ML estimates for known or invented materials (not simulated directly).

We ran ML-r2SCAN+rVV10 on melt-quenched amorphous ZrO₂-BaO-SiO₂-Al₂O₃ (molar ratio 48.5:37.1:11.3:3.1) (remark: a learned potential made the glass) and found that its E is 73 GPa.

When a-Hf₃₀Ni₇₀ is calculated with ML-r²SCAN (remark: a learned potential made the glass; the modulus is about 15% above a fully relaxed glass's), the E is 118 GPa.

When melt-quenched amorphous HfO₂-B₂O₃ (molar ratio 81.7:18.3) is calculated with ML-r2SCAN+rVV10 (remark: a learned potential made the glass), the E is 124 GPa.

We ran ML-r²SCAN on melt-quenched amorphous Zr₅₈Ge₂₄Si₁₈ (remark: a learned potential made the glass; the modulus is about 15% above a fully relaxed glass's) and found that its E is 127 GPa.

We ran ML-r2SCAN+rVV10 on melt-quenched amorphous Te₅₄Ge₃₆In₁₀ (remark: a learned potential made the glass) and found that its E is 28.1 GPa.

We ran ML-r2SCAN+rVV10 on melt-quenched amorphous SiO₂-ZrO₂-TiO₂ (34 mol% ZrO₂ and 31 mol% TiO₂, balance SiO₂) (remark: a learned potential made the glass) and found that its E is 96 GPa.

When melt-quenched amorphous Zr₀.₇₃W₀.₁₈Al₀.₀₅La₀.₀₄O₁.₄₂N₀.₄₇ is calculated with ML-r2SCAN+rVV10 (remark: a learned potential made the glass), the E is 130 GPa.

When a-Zr₆₉Si₂₁Ta₁₀ is calculated with ML-r²SCAN (remark: a learned potential made the glass; the modulus is about 15% above a fully relaxed glass's), the E is 107 GPa.

When melt-quenched amorphous In₂O₃-SnO₂-ZnO (36.5 mol% SnO₂ and 4.8 mol% ZnO, balance In₂O₃) is calculated with ML-r2SCAN+rVV10 (remark: a learned potential made the glass), the E is 112 GPa.

We ran ML-r2SCAN+rVV10 on melt-quenched amorphous HfO₂-MgO-Bi₂O₃ (molar ratio 63.9:33:3.1) (remark: a learned potential made the glass) and found that its E is 136 GPa.

We ran ML-r²SCAN on a-Ta₆₅La₁₆Mo₁₁Cu₈ (remark: a learned potential made the glass; the modulus is about 15% above a fully relaxed glass's) and found that its E is 81 GPa.

When melt-quenched amorphous In₂O₃-SnO₂-ZnO (36.1 mol% In₂O₃ and 24.5 mol% ZnO, balance SnO₂) is calculated with ML-r2SCAN+rVV10 (remark: a learned potential made the glass), the E is 112 GPa.